amorphous Sb7Te93 by ML-r2SCAN with HSE06's shift (remark: a learned potential made the glass; this method failed a lab check) → estimated band gap energy by the Tauc method 0.45 eV
amorphous Si₀.₈₆Sr₀.₁₄O₁.₃₅₃N₀.₃₃₈ by ML-r2SCAN with HSE06's shift (remark: a learned potential made the glass; this method failed a lab check) → estimated band gap energy by the Tauc method 5.67 eV
amorphous Te64Ge18Nb11La7 oxide by ML-r2SCAN with HSE06's shift (remark: a learned potential made the glass; this method failed a lab check) → estimated band gap energy by the Tauc method 3.74 eV
amorphous 64.8ZnO-13.6K₂O-21.6SiO₂ (mol%) by ML-r2SCAN with HSE06's shift (remark: a learned potential made the glass; this method failed a lab check) → estimated band gap energy by the Tauc method 3.07 eV
amorphous Al87Hf13 oxide by ML-r2SCAN with HSE06's shift (remark: a learned potential made the glass; this method failed a lab check) → estimated band gap energy by the Tauc method 5.94 eV
amorphous Sb14Sn15Te48As23 by ML-r2SCAN with HSE06's shift (remark: a learned potential made the glass; this method failed a lab check) → estimated band gap energy by the Tauc method 0.43 eV
amorphous Mg38B32Si15Sb15 oxide by ML-r2SCAN with HSE06's shift (remark: a learned potential made the glass; this method failed a lab check) → estimated band gap energy by the Tauc method 4.64 eV
amorphous Se73Ga23B4 oxynitride with 8% N by ML-r2SCAN with HSE06's shift (remark: a learned potential made the glass; this method failed a lab check) → estimated band gap energy by the Tauc method 4.30 eV